ML estimates (not first-principles results).

[ML-HSE] MgCrO4 (space group Cmcm): high-frequency relative permittivity = 3.46
[ML-HSE] tetragonal NpK2F8 (space group No. 139): high-frequency relative permittivity = 2.19
[ML-r²SCAN] triclinic WNbCsO6 (space group No. 2): electronic dielectric permittivity εel (r2SCAN meta-GGA) = 3.98
[ML-r2SCAN+U and HSE06] orthorhombic WFe6Ca3O13 (space group No. 24): high-frequency relative permittivity = 4.62
[ML-r²SCAN] monoclinic Li2GeO3 (space group No. 15): electronic dielectric permittivity εel (r2SCAN meta-GGA) = 3.32
[ML-HSE] tetragonal AgBS2O8 (space group No. 130): high-frequency relative permittivity = 2.63
[ML-r²SCAN] trigonal CoLaTeO6 (space group No. 163): electronic dielectric permittivity εel (r2SCAN meta-GGA) = 4.43
[ML-r²SCAN] monoclinic Y2Ca6S9 (space group No. 15): electronic dielectric permittivity εel (r2SCAN meta-GGA) = 4.83
[ML-r²SCAN] CsYMo2O8 (space group P2/c): high-frequency relative permittivity = 3.38
[ML-HSE] triclinic Ca6MnInB6O18 (space group No. 2): high-frequency relative permittivity = 3.10
[ML-HSE] monoclinic TiSrO3 (space group No. 11): high-frequency relative permittivity = 3.20
[ML-r²SCAN] monoclinic Na2Si2Rh4S11 (space group No. 9): high-frequency relative permittivity = 8.9
[ML-r²SCAN] BaSr23Sn4O32 (space group Cmmm): electronic dielectric permittivity εel (r2SCAN meta-GGA) = 3.43
[ML-r²SCAN] tetragonal SnGa2MgP4 (space group No. 121): electronic dielectric permittivity εel (r2SCAN meta-GGA) = 9.0
[ML-r2SCANh] tetragonal ordered Mg0.25Zn0.75S (space group No. 119): high-frequency relative permittivity = 4.77
[ML-HSE] tetragonal PbCuLa8O13 (space group No. 131): high-frequency relative permittivity = 4.66
[ML-HSE] AgZn2AlS4 (space group I-42m): high-frequency relative permittivity = 5.16
[ML-r²SCAN] monoclinic C6H6N2O8U (space group No. 7): high-frequency relative permittivity = 2.89
[ML-r²SCAN] tetragonal Y3Zn3N5 (space group No. 111): electronic dielectric permittivity εel (r2SCAN meta-GGA) = 7.34
[ML-r²SCAN] orthorhombic Gd2SrO4 (space group No. 62): high-frequency relative permittivity = 4.05
[ML-HSE] tetragonal AuBaKTe (space group No. 129): high-frequency relative permittivity = 6.43
[ML-HSEsol] monoclinic CaB2S4 (space group No. 14): high-frequency relative permittivity = 5.07
[ML-r²SCAN] RbTlBr4 (space group P21/c): electronic dielectric permittivity εel (r2SCAN meta-GGA) = 3.40
[ML-r2SCAN and r2SCAN+rVV10] Li2MnCdSiBi4Te11 (space group P-1): high-frequency relative permittivity = 14.1
[ML-HSE] Cu4SnP10 (space group R3m): high-frequency relative permittivity = 12.3
[ML-r²SCAN] SmBiSb2Se2S4 (space group Pc): high-frequency relative permittivity = 11.2
[ML-HSE06, on the structure from r2SCAN+rVV10] FeO(SO4) (space group Pnma): high-frequency relative permittivity = 4.59
[ML-r²SCAN] trigonal Nb3SI3Br4 (space group No. 156): electronic dielectric permittivity εel (r2SCAN meta-GGA) = 6.96
[ML-HSE] monoclinic NbLaO4 (space group No. 13): high-frequency relative permittivity = 4.29
[ML-r²SCAN] cubic RhCs (space group No. 221): high-frequency relative permittivity = 7.96
[ML-r²SCAN] triclinic TiZrHfCe3O12 (space group No. 2): high-frequency relative permittivity = 5.97
[ML-r2SCANh] trigonal WMg2Y2Se2O14 (space group No. 159): high-frequency relative permittivity = 3.41